Approximate values from a learned model for real and hypothetical materials (not first-principles results):

AgFeO2 (P2/c) by ML-r²SCAN+U shifted to the HSE06 gap → index of refraction for c-polarized light (589 nm) 2.66
orthorhombic ScTaIr₂Sb₂ (Pmn2₁) by ML-r²SCAN shifted to the HSE06 gap → index of refraction for c-polarized light (589 nm) 4.57